Machine-learning estimates, not calculations

Calculations on the strontium-potassium pair (Sr_Si–Kᵢ) in 4H-silicon carbide (No. 186) with ML-predicted HSE06 yield a binding energy E_b (Sr_Si⁺ + Kᵢ⁺ ⇌ (Sr_Si-Kᵢ)²⁺, energy cost of separating the pair) of 0.15 eV.
Calculations on the magnesium-sodium pair (Mg_Zn–Na_Ga) in IGZO (InGaZnO₄) (No. 10) (alloy with ordered site occupancy) with ML-predicted HSE06 yield a binding energy E_b (Mg_Zn⁰ + Na_Ga²⁻ ⇌ (Mg_Zn-Na_Ga)²⁻, energy cost of separating the pair) of -0.01 eV.
Calculations on P on Sn's site next to interstitial F in α-SnO (P4/nmm) with ML-predicted HSE06 yield a binding energy E_b (P_Sn⁺ + Fᵢ⁻ ⇌ (P_Sn-Fᵢ)⁰, energy cost of separating the pair) of 0.58 eV.
Calculations on Fe on In's site next to interstitial Li in bixbyite In2O3 (Ia-3) with ML-HSE06 yield a binding energy E_b (Fe_In⁰ + Liᵢ⁺ ⇌ (Fe_In-Liᵢ)⁺, energy cost of separating the pair) of 0.11 eV.
With surrogate HSE06, we obtain for the sulfur-potassium pair (S_C–Kᵢ) in carbon (C) (No. 227) a binding energy E_b (S_C⁻ + Kᵢ⁺ ⇌ (S_C-Kᵢ)⁰, energy cost of separating the pair) of 2.46 eV.
Calculations on the magnesium-phosphorus pair (Mg_Al–P_O) in θ-aluminum oxide with ML-predicted HSE06 yield a binding energy E_b (Mg_Al⁻ + P_O⁻ ⇌ (Mg_Al-P_O)²⁻, energy cost of separating the pair) of -0.72 eV.
With surrogate HSE06, we obtain for the aluminum-aluminum pair (Al_B–Al_B) in zinc-blende boron arsenide a binding energy E_b (Al_B⁰ + Al_B⁰ ⇌ (Al_B-Al_B)⁰, energy cost of separating the pair) of -0.14 eV.
With ML-predicted HSE06, we obtain for the titanium-fluorine pair (Ti_Hf–Fᵢ) in ordered Hf₀.₅Zr₀.₅O₂ (No. 7) (alloy with ordered site occupancy) a binding energy E_b (Ti_Hf⁰ + Fᵢ⁺ ⇌ (Ti_Hf-Fᵢ)⁺, energy cost of separating the pair) of 0.31 eV.